{"compound": "Hf5Bi3C", "space_group": "P63/mcm", "method": "ML-r²SCAN", "shear modulus of elasticity [GPa]": 49.0}
{"compound": "La₉Mg₂Al₁₁Sn₉", "space_group": "P2₁/c, #14", "method": "ML-r2SCAN+rVV10", "shear modulus of elasticity [GPa]": 39.5}
{"compound": "LaRhSb", "space_group": "P4/nmm, #129", "method": "ML-GGA-PBEsol", "shear modulus of elasticity [GPa]": 32.3}
{"compound": "ScCo₆CuGe₂C₄", "space_group": "P3m1, #156", "method": "ML-r²SCAN", "shear modulus of elasticity [GPa]": 82}